Within ML-r²SCAN, MgMnV2InS7 (C222) (remark: without LO-TO splitting) is found to have a maximum zone-center phonon frequency (no LO-TO splitting) of 400 cm⁻¹.
Within ML-r²SCAN, Ba2CuO2Cl (R-3m) (remark: without LO-TO splitting) is found to have a maximum zone-center phonon frequency (no LO-TO splitting) of 647 cm⁻¹.
AuCaO2 (C2/m, no. 12) was studied in ML-r²SCANh (remark: without LO-TO splitting), where its maximum zone-center phonon frequency (no LO-TO splitting) equals 602 cm⁻¹.
GeNa2O4Zn (Pna21, no. 33) was studied in ML-r²SCAN (remark: without LO-TO splitting), where its maximum zone-center phonon frequency (no LO-TO splitting) equals 788 cm⁻¹.